Properties predicted by machine learning for real and hypothetical materials:

compound  symmetry  method  η_max of an ideal 0.5 μm thick solar cell (direct transitions only) [%]
As(SeO3)F  P21/m, monoclinic  ML-r²SCAN+rVV10 shifted to the HSE06 gap  0.0
ordered Rb0.8Cs0.2Br  I4/m, tetragonal  ML-r²SCAN shifted to the HSE06 gap + spin-orbit coupling  0.0